crystal  space group  system  method  remark  result
film of hexagonal Re(0001) on tetragonal La<sub>2</sub>O<sub>2</sub>Te(101)  -  -  ML-r2SCAN+rVV10 with HSE06 band edges  this method failed a lab check  Φ<sub>Bn</sub> 1.30 eV
La<sub>3</sub>Ce<sub>3</sub>ScNi<sub>15</sub>  P6/mmm, No. 191  (30-31) facet  ML-DFT-r2SCAN  -  γ<sub>surf</sub> 1.44 J/m^2